Surrogate-model predictions (not simulated directly):

Compound & Symmetry & System & Functional & Remark & Result \\
\hline
Sr2Mg2Bi3 & C2/m & (111) surface, from the bulk band edges & ML-HSE & - & VBM depth below vacuum 3.4 eV \\
Pm$\bar{3}$m BaSnO$_3$(100) covered by Pm$\bar{3}$m TmIn$_3$(100) & - & - & ML-r2SCAN+rVV10 & this method failed a lab check & interfacial work of separation 2.8 J/m² \\
In$_{0.125}$Al$_{0.8125}$Ga$_{0.0625}$As$_{0.1875}$P$_{0.8125}$/Ga$_{0.0625}$In$_{0.9375}$P heterojunction, coherently strained to (110)-oriented InP & - & - & ML-HSE06 + spin-orbit coupling & this method failed a lab check & ΔE$_v$ (In$_{0.125}$Al$_{0.8125}$Ga$_{0.0625}$As$_{0.1875}$P$_{0.8125}$ relative to In$_{0.9375}$Ga$_{0.0625}$P) 0.0 eV \\
Pnma Ca$_2$Sn(100) contacted by P4$_2$/mnm IrO$_2$(100) & - & - & ML-r2SCAN+rVV10 with HSE06 band edges & this method failed a lab check & n-type SBH 0.5 eV \\
Ta(110) on B-ended Ta2B(001) (CuAl2 structure) & - & - & ML-r2SCAN+rVV10 & this method failed a lab check & interfacial work of separation 5.5 J/m² \\
GeMn$_7$ & #12 & (22$\bar{1}$) facet & ML-r2SCAN+rVV10 & - & workfunction 4.4 eV \\
Ag$_3$Bi$_3$Pd & #71 & - & ML-HSE & - & predicted bandgap 0.0 eV \\
NbNi3 on Si(001) & - & - & ML-r²SCAN & - & areal energy density of the interface 0.1 J/m² \\
Al$_6$Fe$_6$Tb & #71 & (011) facet & an ML model of the study of adsorption in HSE06 (starting from r2SCAN's structures) & - & adsorption energy E$_{ads}$ of N at the HSE06 level -1.3 eV \\
ZrTi2ZnN & Fddd & - & ML-r²SCAN & - & electron-phonon resistivity at 300 K 61 μΩ·cm \\
In$_7$N$_{24}$ReZn$_{16}$ & #6 & - & ML-HSE & - & formation energy from the elements 0.1 eV per atom \\
Mn$_3$NbTa$_2$ & #164 & - & ML-r²SCAN & - & ω$_p$ 4.3 eV \\
Ta15V12B9Os7 & I41md & (112) surface & ML-r²SCAN & - & workfunction 4.2 eV \\
amorphous La–Ba–Ti–O (36.6 at.% La, 2.4 at.% Ba, 1.2 at.% Ti and 59.8 at.% O) & - & - & ML-r2SCAN with HSE06's shift & a learned potential made the glass; this method failed a lab check & predicted Tauc-plot optical bandgap 4.7 eV \\
ordered Na$_{0.5}$Li$_{0.5}$Sr$_2$RuO$_6$ & #14 & - & ML-r²SCAN & - & formation energy from the elements -2.0 eV per atom \\
BaNaNi & #63 & - & ML-r²SCAN & - & predicted bandgap 0.0 eV \\
In$_{0.6875}$Ga$_{0.3125}$As$_{0.6875}$Sb$_{0.3125}$/In$_{0.25}$Al$_{0.125}$Ga$_{0.625}$As$_{0.1875}$Sb$_{0.8125}$ heterojunction, coherently strained to (110)-oriented InAs & - & - & ML-HSE06 + spin-orbit coupling & this method failed a lab check & ΔE$_c$ (In$_{0.25}$Al$_{0.125}$Ga$_{0.625}$As$_{0.1875}$Sb$_{0.8125}$ relative to In$_{0.6875}$Ga$_{0.3125}$As$_{0.6875}$Sb$_{0.3125}$) 0.6 eV \\
Cl$_4$CsPu & #137 & - & ML-r2SCAN+rVV10 & - & predicted bandgap 0.9 eV \\
BPt$_2$Ta$_{11}$V$_4$ & #71 & - & ML-revTPSS & - & formation energy from the elements -0.3 eV per atom \\
Co(0001) on SiO2(110) (rutile structure) & - & - & ML-r2SCAN+rVV10 with HSE06 band edges & - & n-type SBH 3.7 eV \\
Cl$_4$I$_3$Nb$_3$Se & #156 & - & ML-rev-vdW-DF2 & - & formation energy from the elements -1.1 eV per atom \\
monolayer ZrS$_2$ in contact with Ir(110) & - & - & ML-r2SCAN+rVV10 & - & unrelaxed interfacial cleavage energy 2.4 J/m² \\
CuHPRa & #129 & - & ML-r2SCAN+rVV10 & - & predicted bandgap 0.0 eV \\
Ni3Pd & I4/mmm & - & ML-HSE & - & predicted bandgap 0.0 eV \\